# Output of a DFT surrogate for materials that may not exist (not simulated directly)

With ML-r²SCAN + SOC, we obtain for tetragonal Be2AlNbN4 [I-42m] a valence spin splitting coefficient α of 0.1022 eV Å.
Calculations on triclinic C16H12MnN2O4 [P-1] with ML-r²SCAN + SOC yield a valence spin splitting coefficient α of 0.0000 eV Å.
Calculations on cubic Mg3NF3 [Pm-3m] with ML-r²SCAN + SOC yield a valence spin splitting coefficient α of 0.0000 eV Å.
Calculations on monoclinic HfZr2S6 [C2/m] with ML-r²SCAN + SOC yield a valence spin splitting coefficient α of 0.0000 eV Å.
Calculations on monoclinic Mg5In3Ga2Ag5Te15 [Pc] with ML-r²SCAN + SOC yield a valence spin splitting coefficient α of 0.1573 eV Å.
Calculations on monoclinic Cu(AlF4)2 [C2/c] with ML-r²SCAN + SOC yield a valence spin splitting coefficient α of 0.0000 eV Å.
With ML-r²SCAN + SOC, we obtain for monoclinic BaCuSbSe3 [P21/m] a valence spin splitting coefficient α of 0.0000 eV Å.
Calculations on orthorhombic ScEuO3 [Cmcm] with ML-r²SCAN + SOC yield a valence spin splitting coefficient α of 0.0000 eV Å.
Calculations on Rb2KCaF5 [P4/mmm] with ML-r²SCAN + SOC yield a valence spin splitting coefficient α of 0.0000 eV Å.
With ML-r²SCAN + SOC, we obtain for orthorhombic BaCa2ZrO5 [Immm] a valence spin splitting coefficient α of 0.0000 eV Å.
With ML-r²SCAN + SOC, we obtain for triclinic C13H11BrO4 [P-1] a valence spin splitting coefficient α of 0.0000 eV Å.
Calculations on KBaGaS3 [Pnma] with ML-r²SCAN + SOC yield a valence spin splitting coefficient α of 0.0000 eV Å.
Calculations on C18H14Br4P2O6 [P-1] with ML-r²SCAN + SOC yield a valence spin splitting coefficient α of 0.0000 eV Å.
Calculations on tetragonal KNaLi2Ag2Cl6 [P4/n] with ML-r²SCAN + SOC yield a valence spin splitting coefficient α of 0.0000 eV Å.
Calculations on orthorhombic C5H5Cl2N3 [Pbcn] with ML-r²SCAN + SOC yield a valence spin splitting coefficient α of 0.0000 eV Å.
With ML-r²SCAN + SOC, we obtain for cubic Fr2SrCa5AgAsBr18 [Fm-3m] a valence spin splitting coefficient α of 0.0000 eV Å.
Calculations on rhombohedral Ba3WO6 [R-3] with ML-r²SCAN + SOC yield a valence spin splitting coefficient α of 0.0000 eV Å.
With ML-r²SCAN + SOC, we obtain for triclinic B16H13FN2O2 [P-1] a valence spin splitting coefficient α of 0.0000 eV Å.
With ML-r²SCAN + SOC, we obtain for monoclinic Lu2W4O15 [P21/c] a valence spin splitting coefficient α of 0.0000 eV Å.
Calculations on triclinic C24H16F4Se2O4 [P-1] with ML-r²SCAN + SOC yield a valence spin splitting coefficient α of 0.0000 eV Å.
Calculations on TlBa2F5 [R3m] with ML-r²SCAN + SOC yield a valence spin splitting coefficient α of 0.0899 eV Å.
Calculations on KInThCl6 [P-31c] with ML-r²SCAN + SOC yield a valence spin splitting coefficient α of 0.0000 eV Å.
Calculations on monoclinic SrBi2NiSe5 [C2/m] with ML-r²SCAN + SOC yield a valence spin splitting coefficient α of 0.0000 eV Å.
With ML-r²SCAN + SOC, we obtain for Cs2PbCdCl6 [Fm-3m] a valence spin splitting coefficient α of 0.0000 eV Å.
With ML-r²SCAN + SOC, we obtain for NaK2Ag3Sb2 [R-3m] a valence spin splitting coefficient α of 0.0000 eV Å.
Calculations on orthorhombic Ba6N3IF2 [Pmna] with ML-r²SCAN + SOC yield a valence spin splitting coefficient α of 0.0000 eV Å.
Calculations on orthorhombic RbZnAlAs2 [Cmme] with ML-r²SCAN + SOC yield a valence spin splitting coefficient α of 0.0000 eV Å.
With ML-r²SCAN + SOC, we obtain for CsNaTe5 [Cm] a valence spin splitting coefficient α of 0.1188 eV Å.
With ML-r²SCAN + SOC, we obtain for orthorhombic Ba2AcInTe5 [Cmc21] a valence spin splitting coefficient α of 0.1790 eV Å.
With ML-r²SCAN + SOC, we obtain for monoclinic ordered RbTe0.5S1.5 [C2/m] a valence spin splitting coefficient α of 0.0000 eV Å.
With ML-r²SCAN + SOC, we obtain for orthorhombic ScCuSnSe2Te [Cmcm] a valence spin splitting coefficient α of 0.0000 eV Å.
With ML-r²SCAN + SOC, we obtain for C26H46Si2 [P-1] a valence spin splitting coefficient α of 0.0000 eV Å.